{"formula": "BeSiNP", "sg": "I212121", "case": "Al_Be", "xc": "ML-HSE06", "remark": "further charges may be stable", "(+/0) thermodynamic transition level above the valence band edge [eV]": 2.2}
{"formula": "amorphous WO1.41N1.06", "xc": "ML-r²SCAN with HSE06's shift", "remark": "a learned potential made the glass; this method failed a lab check", "estimated Tauc-plot optical bandgap [eV]": 3.0}
{"formula": "amorphous Te45As34Se21", "xc": "ML-r2SCAN", "remark": "a learned potential made the glass", "static relative permittivity": 21}
{"formula": "amorphous Ga2O3-TiO2-MgO (molar ratio 41.8:31.2:27)", "xc": "ML-r2SCAN", "remark": "a learned potential made the glass", "formation energy per atom [eV per atom]": -2.6}